ML estimates for possibly hypothetical materials (not simulated directly):

film of RuAl (110) on scheelite-type PbWO$_4$ (101) by ML-r2SCAN+rVV10 (remark: this method failed a lab check) → work of separation 0.78 J/m²
film of In (101) on rhenium trioxide-type ReO$_3$ (110) by ML-r2SCAN+rVV10 (remark: this method failed a lab check) → work of separation 0.74 J/m²
TiN(001) on ReB2(10−10) (rhenium diboride structure) by ML-r2SCAN+rVV10 (remark: this method failed a lab check) → work of separation 2.53 J/m²
film of Rh (111) on fluorite-type SrF$_2$ (110) by ML-r2SCAN+rVV10 (remark: this method failed a lab check) → work of separation 0.56 J/m²
film of Al$_3$Sc (111) on caesium chloride-type RuSi (110) by ML-r2SCAN+rVV10 (remark: this method failed a lab check) → work of separation 2.92 J/m²
Hf(0001) on Nb-ended Nb2AlC(0001) (211 MAX structure) by ML-r2SCAN+rVV10 (remark: this method failed a lab check) → work of separation 4.47 J/m²
film of Ag (111) on rutile-type MgF$_2$ (101) by ML-r2SCAN+rVV10 (remark: this method failed a lab check) → work of separation 0.44 J/m²
film of Ni (111) on rock salt-type TiN (110) by ML-r2SCAN+rVV10 (remark: this method failed a lab check) → work of separation 3.60 J/m²
NiAl(110) on Ta2C(0001) (anti-CdI2 structure) by ML-r2SCAN+rVV10 (remark: this method failed a lab check) → work of separation 4.47 J/m²
film of Al$_3$Sc (111) on TaN (11$\bar{2}$0) (ε-TaN type) by ML-r2SCAN+rVV10 (remark: this method failed a lab check) → work of separation 2.20 J/m²
film of Zn (0001) on cubic perovskite-type KTaO$_3$ (110) by ML-r2SCAN+rVV10 (remark: this method failed a lab check) → work of separation 0.53 J/m²
film of Al (111) on Ti-terminated 211 MAX-type Ti$_2$AlN (0001) by ML-r2SCAN+rVV10 (remark: this method failed a lab check) → work of separation 3.97 J/m²
film of Ga (010) on Al$_2$O$_3$ (11$\bar{2}$0) (corundum type) by ML-r2SCAN+rVV10 (remark: this method failed a lab check) → work of separation 0.91 J/m²
film of Ru (0001) on wurtzite-type GaN (10$\bar{1}$0) by ML-r2SCAN+rVV10 (remark: this method failed a lab check) → work of separation 2.53 J/m²
film of TiAl (101) on FeSi-type CoSi (110) by ML-r2SCAN+rVV10 (remark: this method failed a lab check) → work of separation 3.43 J/m²
film of Nb (110) on β-YF3-type YF$_3$ (001) by ML-r2SCAN+rVV10 (remark: this method failed a lab check) → work of separation 1.01 J/m²